* K4 O17 Si4 U3 [#8]: ML-r2SCAN+U shifted to the HSE06 gap direct-transition absorption onset at α = 1 × 10⁴ cm⁻¹ 2.5 eV
* Ca4AsCl5 [C2/m]: ML-r2SCAN+rVV10 shifted to the HSE06 gap direct-transition absorption onset at α = 1 × 10⁴ cm⁻¹ 2.7 eV